Machine-learning estimates, not calculations

MoSi2-type TaNi2 (110)/tetragonal CoPt (101) junction
functional: ML-estimated r²SCAN+rVV10
work of separation: 4.98 J/m²

Fm-3m Au(111) on P41212 SiO2(001)
functional: ML-estimated r²SCAN+rVV10
remark: this method failed a lab check: work of separation
work of separation: 0.99 J/m²

cubic LaS (100)/rhombohedral RbDyO2 (10-11) junction
functional: ML-estimated r²SCAN+rVV10
remark: this method failed a lab check: work of separation
work of separation: 0.86 J/m²

bcc Li (111)/cubic LaS (100) junction
functional: ML-estimated r²SCAN+rVV10
work of separation: 0.83 J/m²